{"compound": "Pt3Sb2", "space_group": "Cmcm", "system": "neutral Sb vacancy, Sb-rich", "method": "ML-DFT (r2SCAN)", "formation energy [eV]": 1.41}
{"compound": "GaSe(0001) (P6₃/mmc) covered by delafossite PtCoO₂(0001), coincidence cell 2", "method": "ML-r2SCAN+rVV10 with HSE06 band edges", "remark": "this method failed a lab check", "electron barrier [eV]": 0.81}
{"compound": "junction between In₀.₆₈₇₅Ga₀.₃₁₂₅As₀.₇₅Sb₀.₂₅ and Al₀.₇₅In₀.₂₅Sb, strained to In₀.₁₂₅Al₀.₈₇₅Sb (001)", "method": "ML-HSE06 with spin–orbit coupling", "remark": "this method failed a lab check", "hole barrier from the first layer into the second [eV]": 0.04}
{"compound": "cubic GeSi", "space_group": "F-43m", "system": "Ge-site Sb, in the growth regime where the defect forms most readily", "method": "ML-r2SCAN with HSE06 band edges", "remark": "further charges may be stable", "formation energy with Fermi level in mid gap [eV]": 0.84}
{"compound": "orthorhombic Ca₂MnWN₄", "space_group": "Pmn2₁", "method": "ML-DFT (r2SCAN)", "formation energy [eV per atom]": -1.02}
{"compound": "rhombohedral LuGaF₆", "space_group": "R-3", "method": "ML-PBE0", "static dielectric constant": 6.06}
{"compound": "crystalline Mo3TaC4 on amorphous HfSiO4 with 7 O/nm² between them", "method": "ML-DFT (r2SCAN)", "remark": "a learned potential made the glass", "unrelaxed work of separation [J/m²]": 1.41}
{"compound": "glassy S-H (37 at.% H, balance S, 2.269 g/cm3)", "method": "ML-DFT (r2SCAN)", "remark": "a learned potential made the glass", "static dielectric constant": 6.99}
{"compound": "glassy IGTO (In:Sn:Ga = 61:25:14)", "method": "ML-r2SCAN+rVV10", "remark": "a learned potential made the glass", "Young's modulus [GPa]": 114}
{"compound": "RbS2AtO8", "space_group": "C2/m", "method": "ML-hybrid DFT (HSE06)", "estimated band gap [eV]": 4.10}
{"compound": "Bi3Cd5O12", "space_group": "P-62m", "system": "(10-10) surface", "method": "ML-DFT (r2SCAN)", "work function [eV]": 5.57}
{"compound": "rhombohedral V₂Mo₃As₂", "space_group": "R3m", "method": "ML-hybrid DFT (HSE06)", "estimated band gap [eV]": 0.00}